Properties predicted by machine learning for possibly hypothetical materials (not first-principles results):

When SrSiAlON glass (18.2 at.% Sr, 16.5 at.% Si, 9.8 at.% Al, 35 at.% O and 20.5 at.% N) is calculated with an ML model of a learned potential, the mass density (ρ) is 3.62 g/cc.

We ran ML-r2SCAN meta-GGA on aluminum tellurium strontium oxide glass (Te/(Al+Te+Sr) = 0.24, Sr/(Al+Te+Sr) = 0.2) (remark: a learned potential made the glass) and found that its static relative permittivity is 10.7.

We ran ML-r2SCAN meta-GGA on Sr₂BeAsN (No. 11) and found that its electron effective mass is 0.65 mₑ.

We ran ML-r²SCAN+rVV10 on Zr₅TaS₄ (No. 71) and found that its compression modulus is 139 GPa.

We ran ML-r²SCAN+rVV10 on barium silicon strontium oxide glass (Si/(Ba+Si+Sr) = 0.41, Sr/(Ba+Si+Sr) = 0.13) (remark: a learned potential made the glass) and found that its modulus of elasticity in tension is 51.5 GPa.

We ran ML-r²SCAN+rVV10 on AsPH₄₄C₂₄O₂F₆ (No. 15) and found that its electron effective mass is 8.7 mₑ.

We ran ML-RPBE on the AlNbC₂ (10-14) surface (No. 166) and found that its ΔE_H (RPBE) is -0.68 eV.

When Co₂CuGe₂ (No. 187) is calculated with ML-r2SCAN meta-GGA, the compression modulus is 164 GPa.

When the MnOsIrSn (110) surface (No. 216) is calculated with an ML model of the study of adsorption in HSE06 (starting from r²SCAN's structures), the HSE06 adsorption energy of H is -0.94 eV.

We ran ML-r²SCAN+rVV10 on SnCd₂ZnSe₄ (No. 82) and found that its compression modulus is 48.7 GPa.

When the dilute limit of Cu doping in Zn (zinc metal) (No. 225) is calculated with ML-r2SCAN meta-GGA, the enthalpy of solution from the pure element is 0.06 eV.

We ran ML-HSE06 hybrid DFT on SrMnMo2F12 (C2/m) and found that its estimated electronic band gap is 2.55 eV.

When indium strontium gallium oxide glass (Sr/(In+Sr+Ga) = 0.25, Ga/(In+Sr+Ga) = 0.05) is calculated with ML-r²SCAN+rVV10 (remark: a learned potential made the glass), the modulus of elasticity in tension is 86 GPa.

We ran ML-r²SCAN+U on CsMnPO₃F₃ (No. 4) (at 300 kelvin) and found that its isotopically pure κ_ph is 0.82 W/(m K).

When the Pm₂Mg₄Zr₆Au₂C (100) surface (No. 12) is calculated with ML-r2SCAN meta-GGA, the workfunction is 3.25 eV.

We ran ML-r²SCAN with HSE06 band edges on a H interstitial (Hᵢ) in orthorhombic dicalcium germanide (growth conditions most conducive to defect formation) (remark: further charges may be stable) and found that its formation energy for E_F in the middle of the band gap is 0.63 eV.